Values estimated by a neural network for materials that may not exist (not calculations)

We ran ML-r²SCAN+rVV10 on KLaLuGaPo4 (C2/m) and found that its splitting of the top two valence bands is 0.600 eV.

When CaRe2O8 (P-3m1) is calculated with ML-r²SCAN+rVV10, the splitting of the top two valence bands is 0.000 eV.

We ran ML-r²SCAN+rVV10 on Cs2CeAs2O6 (C2/m) and found that its splitting of the top two valence bands is 0.385 eV.

When CsRbCaBr4 (I4mm) is calculated with ML-r²SCAN+rVV10, the splitting of the top two valence bands is 0.004 eV.

We ran ML-r²SCAN+rVV10 on GeAsO (C2) and found that its splitting of the top two valence bands is 0.865 eV.

We ran ML-r²SCAN+rVV10 on K2HfBr2Cl4 (C2/m) and found that its splitting of the top two valence bands is 0.030 eV.

When Ca3C3Se (P1) is calculated with ML-r²SCAN, the splitting of the top two valence bands is 0.364 eV.

We ran ML-r²SCAN on KCsCrO4 (Cmcm) and found that its splitting of the top two valence bands is 0.003 eV.